Fm-3m Co2MnGa(111) on R-3m PtCoO2(01-12), fit 2; ML-r2SCAN+rVV10; contact potential -0.90 eV